Surrogate-model predictions

m-HfO2, nearest-neighbour configuration of Fe at a site normally held by Hf and Sr substituting for Hf by estimated HSE06 → binding energy with pair and constituents neutral 0.97 eV
quartz-type GeO2, substitutional Se on the O sublattice next to the O vacancy by ML-predicted HSE06 → equilibrium binding energy at the host's own trapped hole's level -1.18 eV
bixbyite In2O3, substitutional Sn on the In site with a single P atom replacing In as its nearest neighbour by ML-estimated HSE06 → pair binding energy (P_In(+2) + Sn_In(+1) → P_In–Sn_In(+3)) -0.4 eV
zinc-blende InP (F-43m), Lu at an In site beside F replacing a P atom by ML-predicted HSE06 → binding energy for all-neutral constituents 0.67 eV
germanium, complex of Ga substituting for Ge and the Na interstitial at nearest-neighbour separation by ML-estimated HSE06 → binding energy (positive if they attract) (Ga_Ge(-1) + Na_i(+1) → Ga_Ge–Na_i(0)) 0.4 eV
wurtzite GaN, Be_i-Fe_i complex by ML-HSE06 → binding energy (positive if they attract) (Be_i(+2) + Fe_i(0) + 2 e⁻ → Be_i–Fe_i(0)) 0.6 eV
hafnon, HfSiO4, F substituting for O directly beside Y substituting for Hf by estimated HSE06 → energy released by the reaction F_O(+1) + Y_Hf(0) → F_O–Y_Hf(+1) 0.38 eV
cubic diamond (C), nearest-neighbour configuration of Ni at an interstitial site and O on the C sublattice by ML-HSE06 → pair binding energy for a Fermi level at mid-gap 2.72 eV
silicon, N_i-Ni_i complex by surrogate HSE06 → fixed-charge binding energy for N_i(0) + Ni_i(0) → N_i–Ni_i(0) 0.76 eV
theta-Al2O3, K on Al's site next to P on O's site by ML-HSE06 → binding energy for E_F pinned at mid-gap 1.3 eV
cubic ZnTe, Si on the Zn sublattice adjacent to the F_Te substitutional defect by ML-predicted HSE06 → binding energy (positive if they attract) (F_Te(+1) + Si_Zn(0) → F_Te–Si_Zn(+1)) 1.29 eV
α-quartz SiO2, N atom at an interstitial site beside a F interstitial by surrogate HSE06 → neutral binding energy 3.17 eV
SiGe, ordered as zinc blende (the real alloy is random), B_Ge-Co_i pair by ML-estimated HSE06 → binding energy with pair and constituents neutral 1.51 eV
zircon-type ZrSiO4, P occupying one Si site paired with one Mg atom in place of a host Zr atom at nearest-neighbour distance by surrogate HSE06 → charge-neutral pair binding energy 5.54 eV
4H-SiC, P_C-Zn_Si complex by ML-predicted HSE06 → binding energy of the neutral pair 3.64 eV
rutile SnO2 (P42/mnm), Se on the O sublattice and substitutional Ca on the Sn site on neighbouring sites by surrogate HSE06 → binding energy associated with Ca_Sn(-1) + Se_O(0) → Ca_Sn–Se_O(-1) 1.26 eV